Predictions of a model fitted to DFT.

According to ML-DFT-r2SCAN, Sc3Au2In [P4/mmm] has an elastic constant C44 of 56 GPa. According to ML-DFT-r2SCAN, Ti6WCo [P2/m] has an elastic constant C44 of 48 GPa. At the ML-DFT-r2SCAN level, Fe5Sn2 [C2/m] shows an elastic constant C44 of 64 GPa. According to ML-r2SCAN+U, CsNpF6 [R-3] has an elastic constant C44 of 11 GPa. According to ML-DFT-r2SCAN, Tl2MgIr4Sn3 [Cm] has an elastic constant C44 of 38 GPa. At the ML-DFT-r2SCAN level, BaPd2In [R-3m] shows an elastic constant C44 of 16 GPa. At the ML-DFT-r2SCAN level, Y3Mn2C6 [P213] shows an elastic constant C44 of 50 GPa. According to ML-DFT-r2SCAN, Sr3YB24 [Cmmm] has an elastic constant C44 of 78 GPa.